Estimates, from a fitted model

ML-estimated energy gap [eV]:
GdB(TaO4)2 | 4.9
NaIn0.83Fe0.17O2 | 2.8
Ta₁.₉₈Nb₀.₀₂Tl₄S₁₁ | 1.7
Sr₀.₂Ba₀.₈Te | 3.1
Fd-3m Ni0.57Cu0.43Fe2O4 | 1.7
Al0.9Fe0.1Cl3 | 3.9
SnSrN₂ | 1.8
YLiCs₂I₆ | 4.1
SrZn₂Br₀.₀₆N₁.₉₄ | 1.7
BaRbCO₃F | 6.2
EuRbAsSe₃ | 1.5
Sr₀.₄Eu₀.₆P₂S₅ | 2.5
O₅Y₂Zr | 5.1
NaSi2P3 | 2.0
LuMnV₂O₆ | 0.9
NaI₀.₀₁Cl₀.₉₉ | 8.2